According to ML-r2SCAN+rVV10, monoclinic C6H2NF5 [Cc] has an electron band mass of 4.3 mₑ.

According to ML-DFT-r2SCAN, amorphous W67Y25Al8 (remark: a learned potential made the glass) has a ρ of 12.38 g/cm^3.

According to ML-DFT-r2SCAN, K2(HCSe3)F·H2Se [P21/m] has an electron band mass of 0.86 mₑ.

At the ML-DFT-r2SCAN level, the Sr–Cu antisite pair in trigonal Sr2Al9Zn3Cu7 [P-3] (charge: 0) shows a swap energy ΔE_swap for two nearby atoms of 3.32 eV.

At the ML-r2SCAN and HSE06 level, tetragonal Ba3CoON2 [P4/mmm] shows a high-frequency dielectric constant ε∞ of 5.27.

At the ML-r2SCAN with HSE06's shift level, Si31.8Y9O23.7N35.5 glass (remark: a learned potential made the glass; this method failed a lab check) shows an estimated optical band gap (Tauc) of 4.55 eV.

According to ML-DFT-HSE06, lithium on the cadmium site (Li_{Cd}) in tetragonal tricadmium silicate [P4/nmm] (remark: further charges may be stable) has a (0/1-) thermodynamic transition level above the valence band edge of 0.76 eV.

At the ML-DFT-r2SCAN level, cubic K3NbO(110) [Pm-3m] shows an E_vac − EF of 2.01 eV.

At the ML-DFT-r2SCAN level, monoclinic Zr4Os3GaAlO6(115) [P2/m] shows an E_vac − EF of 3.86 eV.

At the ML-r2SCAN+rVV10 level, tetragonal ordered Cs0.5Rb0.5EuBi(001) [P4mm] shows a surface energy per unit area of 0.24 J m-2.

At the ML-DFT-r2SCAN level, a neutral phosphorus vacancy defect (Vac_{P}) in hexagonal Fe7P4 [P-6m2] (P-rich limit) shows an E_f of 1.95 eV.

At the ML-DFT-r2SCAN level, a single ruthenium impurity atom in bcc tantalum shows a ΔH_sol (elemental solute reference) of -1.34 eV.